Machine-learning estimates, not calculations

Pm3̄m CoGa(111)/Pmmn Cu₃Al(021) interface by ML-estimated r2SCAN+rVV10 -> work of separation W_sep 3.35 J m-2
Pmn2₁ WTe₂(001)/P6₃/mmc Zr(101̄0) interface by ML-estimated r2SCAN+rVV10 -> work of separation W_sep 1.67 J m-2
Fm3̄m VN(100)/P6₃/mmc NbSe₂(0001) interface by ML-estimated r2SCAN+rVV10 -> work of separation W_sep 1.35 J m-2
Pnnm CrB4(100) on I-42d MgGeP2(100) by ML-estimated r2SCAN+rVV10 (remark: this method failed a lab check: work of separation) -> work of separation W_sep 2.92 J m-2
Pm3̄m ErMg(110)/R3̄m Bi(0001) interface by ML-estimated r2SCAN+rVV10 -> work of separation W_sep 1.52 J m-2
I41/amd MoB(001) on P4132 Nb3Al2C(100) by ML-estimated r2SCAN+rVV10 -> work of separation W_sep 4.27 J m-2
P3̄m1 SrZn₂P₂(101̄1)/P3̄m1 CaMg₂Bi₂(0001) interface by ML-estimated r2SCAN+rVV10 -> work of separation W_sep 0.82 J m-2
Pm3̄m ScPd₃(100)/R3m BaTiO₃(112̄0) interface by ML-estimated r2SCAN+rVV10 (remark: this method failed a lab check: work of separation) -> work of separation W_sep 1.56 J m-2
F4̄3m YNiSb(110)/P4̄m2 HgCdTe₂(112) [zincblende (110)] interface by ML-estimated r2SCAN+rVV10 -> work of separation W_sep 1.68 J m-2
R3̄m PdCoO₂(0001)/P6/mmm SrAg₅(0001) interface by ML-estimated r2SCAN+rVV10 -> work of separation W_sep 3.55 J m-2
Pnma Ca₂Si(011)/R3̄c NdAlO₃(101̄4) interface by ML-estimated r2SCAN+rVV10 -> work of separation W_sep 1.31 J m-2
P6₃/mmc Be(0001)/I4̄2d AgGaSe₂(110) interface by ML-estimated r2SCAN+rVV10 (remark: this method failed a lab check: work of separation) -> work of separation W_sep 0.86 J m-2